{"formula": "Sn₃S", "sg": "No. 74", "xc": "ML-r²SCAN+rVV10", "free-carrier plasma frequency [eV]": 4.37}
{"formula": "La₃Ni₃Sn", "sg": "No. 63", "xc": "ML-r2SCAN meta-GGA", "free-carrier plasma frequency [eV]": 2.39}